Neural-network predictions for known or invented materials:

Al₃MnY₆ [Pmm2, orthorhombic]; ML-DFT (r2SCAN); interband part of Im ε(ω) at a photon energy of 1.25 eV 28